Approximate values from a learned model for known or invented materials.

ML-r²SCAN+rVV10 run on amorphous In2O3-ZnO-SnO2 (molar ratio 36.1:40.8:23.1) (remark: a learned potential made the glass) finished: modulus of elasticity = 109 GPa
ML-r²SCAN+rVV10 run on amorphous Zr62Ti22Nb16 oxide (remark: a learned potential made the glass) finished: formation energy per atom = -3.45 eV per atom
ML-r²SCAN+rVV10 with HSE06 band edges run on orthorhombic BaCl2(001)/trigonal SiO2(10-11) heterostructure, fit 2 finished: ΔEv (BaCl2 relative to SiO2) = 1.31 eV
an ML model of a dielectric-dependent hybrid with spin–orbit coupling run on β-(Al0.625Ga0.375)2O3/β-(Al0.25Ga0.75)2O3 heterojunction on β-Ga2O3(−201) (remark: this method failed a lab check) finished: ΔEv (β-Al1.25Ga0.75O3 relative to β-Al0.5Ga1.5O3) = -0.24 eV
ML-r²SCAN with HSE06 band edges run on GaAl3As4 (P-43m), interstitial Al, in the growth that favours it most (remark: further charges may be stable) finished: formation energy (EF = Eg/2) = 3.26 eV
ML-r2SCAN run on Ba3BiAu3F3 (R-3m), (0001) surface finished: workfunction = 2.56 eV
ML-r²SCAN+rVV10 run on amorphous Ti0.7Ba0.19Al0.11O0.7N0.7 (remark: a learned potential made the glass) finished: density = 4.38 g/cm³
ML-r²SCAN+rVV10 run on amorphous C88H12 at 2.199 g/cm³ (remark: a learned potential made the glass) finished: formation energy per atom = 0.47 eV per atom
ML-r²SCAN+rVV10 run on C12H10CoN4O6Ti2 (No. 2) finished: electron effective mass m* = 11.1 m0
ML-r²SCAN+rVV10 with HSE06 band edges run on Cmcm FeAl6(100) on P42/mnm TiO2(110) (remark: this method failed a lab check) finished: n-type Schottky barrier height = 0.36 eV
ML-r2SCAN run on MgCu6AuN (No. 216) finished: predicted Eg = 0.00 eV
ML-r2SCAN run on ordered Ca2Sb1.75As0.25Ir(001) surface (No. 79) finished: workfunction = 3.54 eV